Machine-learning estimates for materials that may not exist:

We ran ML-r2SCAN+rVV10 on amorphous Ge27Sn10Se40S23 (remark: a learned potential made the glass) and found that its modulus of elasticity in tension is 20.4 GPa. When cobalt-iron-tantalum amorphous alloy (55 at.% Co, 27 at.% Fe and 18 at.% Ta) is calculated with ML-r²SCAN (remark: a learned potential made the glass; the modulus is about 15% above a fully relaxed glass's), the modulus of elasticity in tension is 166 GPa. When cobalt-iron-phosphorus amorphous alloy (56 at.% Co, 33 at.% Fe and 11 at.% P) is calculated with ML-r²SCAN (remark: a learned potential made the glass; the modulus is about 15% above a fully relaxed glass's), the modulus of elasticity in tension is 156 GPa. We ran ML-r²SCAN on amorphous Fe76Co17B7 (remark: a learned potential made the glass; the modulus is about 15% above a fully relaxed glass's) and found that its modulus of elasticity in tension is 154 GPa. When amorphous Ga66Sn23Hf11 oxide is calculated with ML-r2SCAN+rVV10 (remark: a learned potential made the glass), the modulus of elasticity in tension is 129 GPa. We ran ML-r²SCAN on amorphous zirconium-silicon (37 at.% Zr and 63 at.% Si) (remark: a learned potential made the glass; the modulus is about 15% above a fully relaxed glass's) and found that its modulus of elasticity in tension is 134 GPa. We ran ML-r2SCAN+rVV10 on amorphous Zn60Y22Mg18 oxide (remark: a learned potential made the glass) and found that its modulus of elasticity in tension is 98 GPa. When a-Zr-Y-O (cation ratio Zr:Y = 68:32) is calculated with ML-r2SCAN+rVV10 (remark: a learned potential made the glass), the modulus of elasticity in tension is 133 GPa. When amorphous iron-nickel-phosphorus-nitrogen (53 at.% Fe, 13 at.% Ni, 16 at.% P and 18 at.% N) is calculated with ML-r²SCAN (remark: a learned potential made the glass; the modulus is about 15% above a fully relaxed glass's), the modulus of elasticity in tension is 143 GPa. We ran ML-r2SCAN+rVV10 on amorphous Co62Si38 oxide (remark: a learned potential made the glass) and found that its modulus of elasticity in tension is 73 GPa. We ran ML-r2SCAN+rVV10 on amorphous germanium-tellurium-sulfur (72 at.% Ge, 16 at.% Te and 12 at.% S) (remark: a learned potential made the glass) and found that its modulus of elasticity in tension is 53 GPa. We ran ML-r2SCAN+rVV10 on amorphous boron-carbon (72 at.% B and 28 at.% C, 2.935 g/cc) (remark: a learned potential made the glass) and found that its modulus of elasticity in tension is 546 GPa. When amorphous B49H24Si27 at 3.318 g/cm³ is calculated with ML-r2SCAN+rVV10 (remark: a learned potential made the glass), the modulus of elasticity in tension is 368 GPa. When a-La-Te-O (cation ratio La:Te = 52:48) is calculated with ML-r2SCAN+rVV10 (remark: a learned potential made the glass), the modulus of elasticity in tension is 50.4 GPa. We ran ML-r2SCAN+rVV10 on a-Sc-Ca-O (cation ratio Sc:Ca = 69:31) (remark: a learned potential made the glass) and found that its modulus of elasticity in tension is 111 GPa. When amorphous C30Si42N28 at 2.801 g/cm³ is calculated with ML-r2SCAN+rVV10 (remark: a learned potential made the glass), the modulus of elasticity in tension is 252 GPa. When a-(La0.52B0.4Sc0.08)2O3 is calculated with ML-r2SCAN+rVV10 (remark: a learned potential made the glass), the modulus of elasticity in tension is 77 GPa. We ran ML-r2SCAN+rVV10 on amorphous C54P23Si23 at 2.348 g/cm³ (remark: a learned potential made the glass) and found that its modulus of elasticity in tension is 186 GPa. We ran ML-r2SCAN+rVV10 on a-Al-Si-Sr-O (cation ratio Al:Si:Sr = 51:37:12) (remark: a learned potential made the glass) and found that its modulus of elasticity in tension is 89 GPa. We ran ML-r2SCAN+rVV10 on amorphous Si56P30Ni14 oxide (remark: a learned potential made the glass) and found that its modulus of elasticity in tension is 61 GPa. When amorphous hafnium-tellurium-selenium (36 at.% Hf, 50 at.% Te and 14 at.% Se) is calculated with ML-r2SCAN+rVV10 (remark: a learned potential made the glass), the modulus of elasticity in tension is 39.9 GPa. We ran ML-r2SCAN+rVV10 on a-Ga-Si-O (cation ratio Ga:Si = 65:35) (remark: a learned potential made the glass) and found that its modulus of elasticity in tension is 83 GPa. When a-Te-Ba-O (cation ratio Te:Ba = 64:36) is calculated with ML-r2SCAN+rVV10 (remark: a learned potential made the glass), the modulus of elasticity in tension is 32.7 GPa. We ran ML-r2SCAN+rVV10 on amorphous Sb55S45 (remark: a learned potential made the glass) and found that its modulus of elasticity in tension is 23.2 GPa. We ran ML-r2SCAN+rVV10 on amorphous Zn43Al29In28 oxide (remark: a learned potential made the glass) and found that its modulus of elasticity in tension is 106 GPa. When a-Si-B-Al-O (cation ratio Si:B:Al = 59:33:8) is calculated with ML-r2SCAN+rVV10 (remark: a learned potential made the glass), the modulus of elasticity in tension is 50.6 GPa. When a-La-Ta-Zr-Te-O (cation ratio La:Ta:Zr:Te = 61:27:6:6) is calculated with ML-r2SCAN+rVV10 (remark: a learned potential made the glass), the modulus of elasticity in tension is 83 GPa. We ran ML-r2SCAN+rVV10 on a-P-Si-Nb-O (cation ratio P:Si:Nb = 55:31:14) (remark: a learned potential made the glass) and found that its modulus of elasticity in tension is 58 GPa. When amorphous gallium-germanium-tellurium-sulfur (13 at.% Ga, 49 at.% Ge, 19 at.% Te and 19 at.% S) is calculated with ML-r2SCAN+rVV10 (remark: a learned potential made the glass), the modulus of elasticity in tension is 49.3 GPa. We ran ML-r2SCAN+rVV10 on amorphous indium-germanium-arsenic-tellurium (6 at.% In, 9 at.% Ge, 5 at.% As and 80 at.% Te) (remark: a learned potential made the glass) and found that its modulus of elasticity in tension is 20.2 GPa. When amorphous germanium-arsenic-selenium (15 at.% Ge, 44 at.% As and 41 at.% Se) is calculated with ML-r2SCAN+rVV10 (remark: a learned potential made the glass), the modulus of elasticity in tension is 19.9 GPa. We ran ML-r2SCAN+rVV10 on amorphous C61H21Si9N9 at 2.795 g/cm³ (remark: a learned potential made the glass) and found that its modulus of elasticity in tension is 365 GPa.